Machine-learning estimates, not calculations

Pm-3m ScRh3(111) on Fm-3m Co2MnGe(111) by estimated r2SCAN+rVV10 => work of separation 4.4 J m-2
Pm-3n Nb3Pt(110) on P4/nmm Ba2OTe(001) by estimated r2SCAN+rVV10 (remark: this method failed a lab check: work of separation) => work of separation 1.11 J m-2